{"compound": "LuBiS3", "space_group": "R3c", "system": "O on Bi's site", "method": "ML-HSE06", "remark": "further charges may be stable", "trap depth Ec − Et (0/1-) [eV]": 1.75}
{"compound": "PSSe3Y", "space_group": "P-1, no. 2", "system": "chlorine dopant on a sulfur site (Cl(S))", "method": "ML-r2SCAN+rVV10 with HSE06 band edges", "remark": "further charges may be stable", "trap depth Ec − Et (0/1-) [eV]": 0.92}
{"compound": "Cu2SiTe4Zn", "space_group": "I-42m, no. 121", "system": "chlorine dopant on a tellurium site (Cl(Te))", "method": "ML-DD-RSH-CAM", "remark": "further charges may be stable", "trap depth Ec − Et (0/1-) [eV]": 0.12}
{"compound": "ordered Ga0.75Sc0.25N", "space_group": "Cm, no. 8", "system": "antisite nitrogen on the scandium sublattice (N(Sc))", "method": "ML-HSE06", "remark": "further charges may be stable", "trap depth Ec − Et (0/1-) [eV]": 0.94}
{"compound": "In2S3", "space_group": "C2/m, no. 12", "system": "antisite indium on the sulfur sublattice (In(S))", "method": "ML-r2SCAN+rVV10 with HSE06 band edges", "remark": "further charges may be stable", "trap depth Ec − Et (0/1-) [eV]": 0.08}
{"compound": "As2BaO8Zn2", "space_group": "P21/c, no. 14", "system": "carbon dopant on an oxygen site (C(O))", "method": "ML-r2SCAN with HSE06 band edges", "remark": "further charges may be stable", "trap depth Ec − Et (0/1-) [eV]": 1.37}
{"compound": "Bi2O3", "space_group": "Pccn, no. 56", "system": "bromine dopant on an oxygen site (Br(O))", "method": "ML-HSE06", "remark": "further charges may be stable", "trap depth Ec − Et (0/1-) [eV]": 0.39}
{"compound": "BaSr2MgSi2O8", "space_group": "P-3m1", "system": "N on O's site", "method": "ML-HSE06", "remark": "further charges may be stable", "trap depth Ec − Et (0/1-) [eV]": 4.29}
{"compound": "Y8Bi4H14C20S3O", "space_group": "I4/mmm, no. 139", "system": "antisite bismuth on the sulfur sublattice (Bi(S))", "method": "ML-DD-RSH-CAM", "remark": "further charges may be stable", "trap depth Ec − Et (0/1-) [eV]": 1.05}
{"compound": "CaZnO2", "space_group": "Pna21", "system": "N on O's site", "method": "ML-r2SCAN with HSE06 band edges", "remark": "further charges may be stable", "trap depth Ec − Et (0/1-) [eV]": 1.65}
{"compound": "I3O9Tm", "space_group": "P21/c, no. 14", "system": "native oxygen interstitial (O(i))", "method": "ML-DD-RSH-CAM", "remark": "further charges may be stable; 4f levels left out", "trap depth Ec − Et (0/1-) [eV]": 3.01}
{"compound": "Cs2Ga9K", "space_group": "I-4m2, no. 119", "system": "potassium vacancy (V(K))", "method": "ML-HSE06", "remark": "further charges may be stable", "trap depth Ec − Et (0/1-) [eV]": 0.54}
{"compound": "AgAsTeO6", "space_group": "P-31c", "system": "P on O's site", "method": "ML-r2SCAN with HSE06 band edges", "remark": "further charges may be stable", "trap depth Ec − Et (0/1-) [eV]": 0.66}
{"compound": "HNSi", "space_group": "R3m, no. 160", "system": "hydrogen vacancy (V(H))", "method": "ML-r2SCAN with HSE06 band edges", "remark": "further charges may be stable", "trap depth Ec − Et (0/1-) [eV]": 1.83}
{"compound": "SrGa2O4", "space_group": "P21/c", "system": "Ga on Sr's site", "method": "ML-DD-RSH-CAM", "remark": "further charges may be stable", "trap depth Ec − Et (0/1-) [eV]": 1.85}
{"compound": "CaIn2Se4", "space_group": "Fddd, no. 70", "system": "antisite indium on the calcium sublattice (In(Ca))", "method": "ML-HSE06", "remark": "further charges may be stable", "trap depth Ec − Et (0/1-) [eV]": 1.27}